A fitted model's guesses for real and hypothetical materials.

ML-r2SCAN run on Rb(H3PO4)(H2PO4) (space group P21/c) finished: theoretical density = 2.43 g/cm³